ML-r2SCAN gives amorphous N76B19Ge5 (remark: a learned potential made the glass) an energy of formation ΔE_f of -0.5 eV per atom.
ML-r2SCAN+rVV10 predicts that amorphous Al0.46Si0.28Hf0.26O1.377N0.262 (remark: a learned potential made the glass) has an energy of formation ΔE_f of -2.9 eV per atom.
ML-r2SCAN+rVV10 predicts that amorphous Ge33Si19Sb23Se25 (remark: a learned potential made the glass) has an energy of formation ΔE_f of 0.0 eV per atom.
ML-r2SCAN gives amorphous Co74Zr21P5 (remark: a learned potential made the glass) an energy of formation ΔE_f of -0.1 eV per atom.